Within ML-HSE06 with spin–orbit coupling, the interface of GaAsSb (Sb content 68.75%) with AlGaSb (Al content 31.25%), strained to InAs (001) (remark: this method failed a lab check) is found to have a CBO (Al$_{0.3125}$Ga$_{0.6875}$Sb − GaAs$_{0.3125}$Sb$_{0.6875}$) of 0.6 eV.
the interface of CdMgSe (Cd content 12.5%) with AlAsSb (Sb content 75%), strained to In$_{0.125}$Ga$_{0.875}$P (001) was studied in ML-HSE06 with spin–orbit coupling (remark: this method failed a lab check), where its CBO (AlAs$_{0.25}$Sb$_{0.75}$ − Cd$_{0.125}$Mg$_{0.875}$Se) equals -0.1 eV.
Within ML-HSE06 with spin–orbit coupling, the interface of InAlAs (In content 81.25%) with In$_{0.5625}$Al$_{0.4375}$As$_{0.6875}$Sb$_{0.3125}$, strained to InAs$_{0.6875}$Sb$_{0.3125}$ (001) (remark: this method failed a lab check) is found to have a CBO (In$_{0.5625}$Al$_{0.4375}$As$_{0.6875}$Sb$_{0.3125}$ − In$_{0.8125}$Al$_{0.1875}$As) of 0.4 eV.
the interface of Zn$_{0.125}$Cd$_{0.1875}$Mg$_{0.6875}$S with Hg$_{0.0625}$Mg$_{0.9375}$S$_{0.625}$Se$_{0.375}$, strained to Si (110) was studied in ML-HSE06 with spin–orbit coupling (remark: this method failed a lab check), where its CBO (Hg$_{0.0625}$Mg$_{0.9375}$S$_{0.625}$Se$_{0.375}$ − Zn$_{0.125}$Cd$_{0.1875}$Mg$_{0.6875}$S) equals 0.0 eV.
Within ML-HSE06 with spin–orbit coupling, the interface of InP with In$_{0.25}$Al$_{0.75}$As$_{0.5}$Sb$_{0.5}$, strained to In$_{0.125}$Al$_{0.875}$Sb (001) (remark: this method failed a lab check) is found to have a CBO (In$_{0.25}$Al$_{0.75}$As$_{0.5}$Sb$_{0.5}$ − InP) of 0.7 eV.
the interface of Al$_{0.3125}$Ga$_{0.6875}$As$_{0.9375}$Sb$_{0.0625}$ with Zn$_{0.375}$Mg$_{0.625}$S$_{0.1875}$Se$_{0.8125}$, strained to GaAs$_{0.625}$P$_{0.375}$ (110) was studied in ML-HSE06 with spin–orbit coupling (remark: this method failed a lab check), where its CBO (Zn$_{0.375}$Mg$_{0.625}$S$_{0.1875}$Se$_{0.8125}$ − Al$_{0.3125}$Ga$_{0.6875}$As$_{0.9375}$Sb$_{0.0625}$) equals -0.1 eV.
Within ML-HSE06 with spin–orbit coupling, the interface of InAs with GaAsSb (Sb content 81.25%), strained to InP (001) (remark: this method failed a lab check) is found to have a CBO (GaAs$_{0.1875}$Sb$_{0.8125}$ − InAs) of 0.9 eV.
the interface of In$_{0.625}$Al$_{0.25}$Ga$_{0.125}$Sb with CdS, strained to InP (110) was studied in ML-HSE06 with spin–orbit coupling (remark: this method failed a lab check), where its CBO (CdS − In$_{0.625}$Al$_{0.25}$Ga$_{0.125}$Sb) equals -0.5 eV.
the interface of AlGaAs (Al content 18.75%) with In$_{0.3125}$Ga$_{0.6875}$As$_{0.9375}$P$_{0.0625}$, strained to Ge (110) was studied in ML-HSE06 with spin–orbit coupling (remark: this method failed a lab check), where its CBO (In$_{0.3125}$Ga$_{0.6875}$As$_{0.9375}$P$_{0.0625}$ − Al$_{0.1875}$Ga$_{0.8125}$As) equals -0.3 eV.
the interface of ZnSe with In$_{0.5}$Al$_{0.5}$As$_{0.125}$P$_{0.875}$, strained to InAs (001) was studied in ML-HSE06 with spin–orbit coupling (remark: this method failed a lab check), where its CBO (In$_{0.5}$Al$_{0.5}$As$_{0.125}$P$_{0.875}$ − ZnSe) equals 0.2 eV.
Within ML-HSE06 with spin–orbit coupling, Si0.71875Ge0.28125/Si0.96875Sn0.03125 on Si0.96875Sn0.03125(110) (remark: this method failed a lab check) is found to have a CBO (Si$_{0.96875}$Sn$_{0.03125}$ − Si$_{0.71875}$Ge$_{0.28125}$) of -0.1 eV.
the interface of InAlN (In content 18.75%) with MgZnO (Mg content 18.75%), strained to GaN (0001) was studied in ML-HSE06 with spin–orbit coupling (remark: this method failed a lab check), where its CBO (Mg$_{0.1875}$Zn$_{0.8125}$O − In$_{0.1875}$Al$_{0.8125}$N) equals -0.4 eV.
the interface of In$_{0.25}$Al$_{0.1875}$Ga$_{0.5625}$As with InGaAs (In content 87.5%), strained to GaAs (001) was studied in ML-HSE06 with spin–orbit coupling (remark: this method failed a lab check), where its CBO (In$_{0.875}$Ga$_{0.125}$As − In$_{0.25}$Al$_{0.1875}$Ga$_{0.5625}$As) equals -0.6 eV.
Within ML-HSE06 with spin–orbit coupling, InP/In0.1875Al0.8125As0.3125Sb0.6875 on InP(001) (remark: this method failed a lab check) is found to have a CBO (In$_{0.1875}$Al$_{0.8125}$As$_{0.3125}$Sb$_{0.6875}$ − InP) of 0.6 eV.
Zn0.1875Mg0.8125S0.1875Se0.8125/ZnTe on Zn0.25Cd0.75Se(001) was studied in ML-HSE06 with spin–orbit coupling (remark: this method failed a lab check), where its CBO (ZnTe − Zn$_{0.1875}$Mg$_{0.8125}$S$_{0.1875}$Se$_{0.8125}$) equals 0.5 eV.
the interface of In$_{0.3125}$Al$_{0.6875}$As$_{0.1875}$P$_{0.8125}$ with SiGe (Ge content 25%), strained to Si (001) was studied in ML-HSE06 with spin–orbit coupling (remark: this method failed a lab check), where its CBO (Si$_{0.75}$Ge$_{0.25}$ − In$_{0.3125}$Al$_{0.6875}$As$_{0.1875}$P$_{0.8125}$) equals -0.1 eV.
Within ML-HSE06 with spin–orbit coupling, the interface of InAlP (In content 56.25%) with InGaAs (In content 12.5%), strained to InP (110) (remark: this method failed a lab check) is found to have a CBO (In$_{0.125}$Ga$_{0.875}$As − In$_{0.5625}$Al$_{0.4375}$P) of -0.7 eV.
Within ML-HSE06 with spin–orbit coupling, the interface of InP with InGaAs (In content 12.5%), strained to In$_{0.375}$Ga$_{0.625}$As (001) (remark: this method failed a lab check) is found to have a CBO (In$_{0.125}$Ga$_{0.875}$As − InP) of -0.1 eV.
the interface of SiGe (Ge content 68.75%) with SiGe (Ge content 53.125%), strained to Si (001) was studied in ML-HSE06 with spin–orbit coupling (remark: this method failed a lab check), where its CBO (Si$_{0.46875}$Ge$_{0.53125}$ − Si$_{0.3125}$Ge$_{0.6875}$) equals -0.1 eV.
Within ML-HSE06 with spin–orbit coupling, the interface of InP with CdMgSe (Cd content 12.5%), strained to InP (001) (remark: this method failed a lab check) is found to have a CBO (Cd$_{0.125}$Mg$_{0.875}$Se − InP) of 0.6 eV.
Within ML-HSE06 with spin–orbit coupling, In0.5Ga0.5P/AlAs0.6875P0.3125 on GaAs(110) (remark: this method failed a lab check) is found to have a CBO (AlAs$_{0.6875}$P$_{0.3125}$ − In$_{0.5}$Ga$_{0.5}$P) of -0.1 eV.
the interface of ZnMgSe (Zn content 75%) with ZnSe, strained to InP (001) was studied in ML-HSE06 with spin–orbit coupling (remark: this method failed a lab check), where its CBO (ZnSe − Zn$_{0.75}$Mg$_{0.25}$Se) equals -0.1 eV.
the interface of Zn$_{0.5625}$Mg$_{0.4375}$S$_{0.375}$Te$_{0.625}$ with AlAsSb (Sb content 93.75%), strained to InAs (001) was studied in ML-HSE06 with spin–orbit coupling (remark: this method failed a lab check), where its CBO (AlAs$_{0.0625}$Sb$_{0.9375}$ − Zn$_{0.5625}$Mg$_{0.4375}$S$_{0.375}$Te$_{0.625}$) equals 0.3 eV.
the interface of InGaAs (In content 31.25%) with In$_{0.0625}$Al$_{0.625}$Ga$_{0.3125}$As$_{0.4375}$Sb$_{0.5625}$, strained to InP (001) was studied in ML-HSE06 with spin–orbit coupling (remark: this method failed a lab check), where its CBO (In$_{0.0625}$Al$_{0.625}$Ga$_{0.3125}$As$_{0.4375}$Sb$_{0.5625}$ − In$_{0.3125}$Ga$_{0.6875}$As) equals 1.0 eV.
the interface of InAsP (P content 50%) with Hg$_{0.3125}$Cd$_{0.1875}$Mg$_{0.5}$S$_{0.3125}$Se$_{0.6875}$, strained to In$_{0.625}$Al$_{0.375}$As (001) was studied in ML-HSE06 with spin–orbit coupling (remark: this method failed a lab check), where its CBO (Hg$_{0.3125}$Cd$_{0.1875}$Mg$_{0.5}$S$_{0.3125}$Se$_{0.6875}$ − InAs$_{0.5}$P$_{0.5}$) equals 0.1 eV.
Within ML-HSE06 with spin–orbit coupling, In0.5Al0.1875Ga0.3125As/In0.5Al0.375Ga0.125As on InP(001) (remark: this method failed a lab check) is found to have a CBO (In$_{0.5}$Al$_{0.375}$Ga$_{0.125}$As − In$_{0.5}$Al$_{0.1875}$Ga$_{0.3125}$As) of 0.2 eV.
Within ML-HSE06 with spin–orbit coupling, In0.5Ga0.5As0.8125P0.1875/Cd0.375Mg0.625S0.3125Se0.6875 on InP(001) (remark: this method failed a lab check) is found to have a CBO (Cd$_{0.375}$Mg$_{0.625}$S$_{0.3125}$Se$_{0.6875}$ − In$_{0.5}$Ga$_{0.5}$As$_{0.8125}$P$_{0.1875}$) of 0.5 eV.
Within ML-HSE06 with spin–orbit coupling, the interface of AlN with In$_{0.25}$Al$_{0.125}$Ga$_{0.625}$N, strained to Cd$_{0.125}$Zn$_{0.875}$O (0001) (remark: this method failed a lab check) is found to have a CBO (In$_{0.25}$Al$_{0.125}$Ga$_{0.625}$N − AlN) of -1.6 eV.
the interface of GeSn (Sn content 6.25%) with SiGe (Ge content 87.5%), strained to Si$_{0.5}$Ge$_{0.5}$ (001) was studied in ML-HSE06 with spin–orbit coupling (remark: this method failed a lab check), where its CBO (Si$_{0.125}$Ge$_{0.875}$ − Ge$_{0.9375}$Sn$_{0.0625}$) equals 0.0 eV.
Within ML-HSE06 with spin–orbit coupling, the interface of ZnSSe (Se content 68.75%) with In$_{0.1875}$Ga$_{0.8125}$As$_{0.625}$P$_{0.375}$, strained to GaAs (001) (remark: this method failed a lab check) is found to have a CBO (In$_{0.1875}$Ga$_{0.8125}$As$_{0.625}$P$_{0.375}$ − ZnS$_{0.3125}$Se$_{0.6875}$) of -0.1 eV.
Within ML-HSE06 with spin–orbit coupling, the interface of InAsP (P content 25%) with In$_{0.6875}$Al$_{0.125}$Ga$_{0.1875}$As$_{0.1875}$P$_{0.8125}$, strained to InAs (110) (remark: this method failed a lab check) is found to have a CBO (In$_{0.6875}$Al$_{0.125}$Ga$_{0.1875}$As$_{0.1875}$P$_{0.8125}$ − InAs$_{0.75}$P$_{0.25}$) of 0.2 eV.
Hg0.375Cd0.625Se0.5625Te0.4375/Hg0.3125Zn0.5625Cd0.125Te on CdTe(001) was studied in ML-HSE06 with spin–orbit coupling (remark: this method failed a lab check), where its CBO (Hg$_{0.3125}$Zn$_{0.5625}$Cd$_{0.125}$Te − Hg$_{0.375}$Cd$_{0.625}$Se$_{0.5625}$Te$_{0.4375}$) equals 0.6 eV.